Machine-learning estimates, not calculations

Formula & Space group & System & Theory & Association energy (positive means attraction) for Fermi energy at the conduction band edge [eV] \\
\hline
HfO2 & No. 29 & defect pair of a Lu atom occupying a Hf lattice site and Co at an interstitial site & ML-predicted hybrid DFT (HSE06) & -0.04 \\
4H-SiC & No. 186 & defect pair of a Bi atom occupying a C lattice site and an O atom occupying a C lattice site & ML-hybrid DFT (HSE06) & 1.47 \\
GaN & - & defect pair of a Be atom occupying a Ga lattice site and a Te atom occupying a N lattice site & surrogate hybrid DFT (HSE06) & 1.55 \\